{"compound": "amorphous La65Sn14Nb11In10 oxide", "method": "ML-r2SCAN+rVV10", "remark": "a learned potential made the glass", "formation energy relative to the pure elements [eV atom⁻¹]": -3.18}
{"compound": "Si0.41Zn0.32B0.14Ca0.13OxNy glass (N/(N+O) = 0.45)", "method": "ML-r2SCAN+rVV10", "remark": "a learned potential made the glass", "formation energy relative to the pure elements [eV atom⁻¹]": -1.82}
{"compound": "Nb0.44Ti0.25Zr0.2Ta0.11O2.275 glass", "method": "ML-r2SCAN+rVV10", "remark": "a learned potential made the glass", "formation energy relative to the pure elements [eV atom⁻¹]": -3.13}
{"compound": "Si0.9P0.1OxNy glass (N/(N+O) = 0.3)", "method": "ML-r2SCAN+rVV10", "remark": "a learned potential made the glass", "formation energy relative to the pure elements [eV atom⁻¹]": -2.24}